Neural-network predictions for materials that may not exist:

| crystal | functional | remark | ideal work of separation (W_sep) [J/m^2] |
|---|---|---|---|
| film of cubic InAs(111)A on cubic SrTe(100) | ML-r2SCAN+rVV10 | this method failed a lab check | 0.6 |
| film of orthorhombic YCuS2(001) on tetragonal PdSe(001) | ML-r2SCAN+rVV10 | this method failed a lab check | 0.7 |
| Fm-3m BaS(100) on Pnnm CrB4(101) | ML-r2SCAN+rVV10 | this method failed a lab check | 0.8 |
| film of cubic TiPtGe(110) on rhombohedral KErS2(10-14) | ML-r2SCAN+rVV10 | this method failed a lab check | 1.2 |
| P4/nmm BiOF(001) on P63mc MgTe(10-10), fit 2 | ML-r2SCAN+rVV10 | this method failed a lab check | 0.6 |
| film of cubic ScPt(110) on orthorhombic Mo2N(010) | ML-r2SCAN+rVV10 | this method failed a lab check | 3.4 |
| film of trigonal CaI2(0001) on bcc W(110) | ML-r2SCAN+rVV10 | this method failed a lab check | 0.5 |
| Fd-3m LaNi2(111) on P63/mmc InGaO3(10-10), fit 2 | ML-r2SCAN+rVV10 | this method failed a lab check | 2.7 |
| film of cubic DyH2(110) on hexagonal TiN(10-11), lattice match 3 | ML-r2SCAN+rVV10 | this method failed a lab check | 2.3 |
| film of tetragonal Cu2HgGeS4(001) on tetragonal PbTiO3(100) | ML-r2SCAN+rVV10 | this method failed a lab check | 0.8 |
| film of trigonal SiO2(10-10) on CsCl-type TmTl(110) | ML-r2SCAN+rVV10 | this method failed a lab check | 3.0 |
| film of L12 VRh3(100) on cubic ZrO2(110), lattice match 4 | ML-r2SCAN+rVV10 | this method failed a lab check | 2.5 |
| film of cubic Ca(100) on trigonal Ge2Sb2Te5(0001) | ML-r2SCAN+rVV10 | this method failed a lab check | 1.7 |
| film of orthorhombic Ge2ON2(100) on rhombohedral BaGeF6(10-10) | ML-r2SCAN+rVV10 | this method failed a lab check | 1.1 |
| film of β-TeO3(10-11) on orthorhombic BaTiO3(010) | ML-r2SCAN+rVV10 | this method failed a lab check | 2.1 |
| Pm-3m NbIr3(100) on P-42m AgIn5Se8(001) | ML-r2SCAN+rVV10 | this method failed a lab check | 2.4 |
| film of bcc W(110) on rhombohedral PrAlO3(10-14) | ML-r2SCAN+rVV10 | this method failed a lab check | 1.9 |
| film of cubic NaBr(110) on trigonal SiTe2(01-11), lattice match 4 | ML-r2SCAN+rVV10 | this method failed a lab check | 0.2 |
| film of rhombohedral GaF3(11-20) on β-Lu2Si2O7(110) | ML-r2SCAN+rVV10 | this method failed a lab check | 1.5 |
| film of monoclinic HfS3(001) on hexagonal MoTe2(0001) | ML-r2SCAN+rVV10 | this method failed a lab check | 0.3 |
| film of hexagonal K3As(0001) on orthorhombic BaAu2P4(001), lattice match 2 | ML-r2SCAN+rVV10 | this method failed a lab check | 1.0 |
| Pm-3m TbMg(100) on Fm-3m SrO(100) | ML-r2SCAN+rVV10 | this method failed a lab check | 1.0 |
| film of cubic ScPt3(111) on tetragonal InGaSb2(100) [zincblende (110)] | ML-r2SCAN+rVV10 | this method failed a lab check | 2.1 |
| film of rutile RuO2(110) on trigonal MgBr2(0001) | ML-r2SCAN+rVV10 | this method failed a lab check | 0.2 |